Surrogate-model predictions for real and hypothetical materials:

Calculations on HfSr (space group R-3m) with ML-DFT (r2SCAN) yield a longitudinal sound velocity vL of 2.84 km s⁻¹.
With ML-r²SCAN+rVV10, we obtain for tetragonal VNi3(112) covered by cubic ZnSe(100) a shortest nearest-neighbor distance across the interface of 2.33 angstrom.
Calculations on La2GeAt2 (space group P-3m1) with ML-hybrid DFT (HSE06) yield an estimated band gap with SOC of 0.46 eV.
Calculations on Hf2BiYO7 (space group Cc) with ML-DFT (r2SCAN) yield a hydrostatic bulk modulus of 143 GPa.
Calculations on AgHf (space group Pm-3m) with ML-DFT (LDA) yield a Young's modulus of 112 GPa.
With ML-DFT (r2SCAN), we obtain for BiCo2Sc18S2O4 (space group P-62m) a longitudinal sound velocity vL of 6.12 km s⁻¹.
With ML-DFT (r2SCAN), we obtain for PrYCo2 (space group Pmc21) a density of electronic states at εF of 0.451 per eV per atom.
Calculations on GeCr4O8 (space group F-43m) with ML-r²SCAN+rVV10 yield a Young's modulus of 231 GPa.